Crystal  Space group  Method  Single-crystal elastic constant C11 [GPa]
LaBi15W8O48  #1  ML-r2SCAN+rVV10  136
BaPt3As2  #12  ML-DFT-r2SCAN  143
MnZrTiO6  #102  ML-r2SCAN+U  296
BaZnAu4In2  #166  ML-DFT-r2SCAN  115
Ca2Ga  P-62m  ML-DFT-r2SCAN  53
Ca4Ti9Nb2Al  P4/mmm  ML-DFT-r2SCAN  110
C24H20SnSr  I-42m  ML-r2SCAN+rVV10  24
BaLaIn  #194  ML-DFT-r2SCAN  56
Zr5Cu5Re3Si10Ir2  #119  ML-DFT-r2SCAN  314
PbBiO3  #12  ML-DFT-r2SCAN  113
Y2In6Ge3  P-62m  ML-DFT-r2SCAN  81
Zr5Ti3As  #193  ML-DFT-r2SCAN  175
Sc2CoIn  #123  ML-DFT-r2SCAN  157
Sr2RhSe3F  #11  ML-DFT-r2SCAN  88
PtCuGa2  #5  ML-DFT-r2SCAN  204
Ca2MgIn2Si3O12  P1  ML-DFT-r2SCAN  209
Sc6NiSn2  #189  ML-DFT-r2SCAN  130
HfNiN5  #123  ML-DFT-r2SCAN  253
In2As  C2/m  ML-DFT-r2SCAN  76
Ta5ReMo4  P4/mbm  ML-DFT-r2SCAN  425
MgCuCd2  #63  ML-DFT-r2SCAN  110
AlCrF6  #163  ML-r2SCAN+U+rVV10  120
Sr5InSi2  #140  ML-DFT-r2SCAN  58
Cr4Ba3  #166  ML-r2SCAN+rVV10  48